Formula  Space group  Functional  Predicted E$_{gap}$ [eV]
YHfVN$_4$  Cmc2$_1$, No. 36  ML-r2SCAN meta-GGA  0.96
Al$_4$Sb$_3$As  P$\bar{4}$3m, No. 215  ML-r2SCAN+rVV10  1.16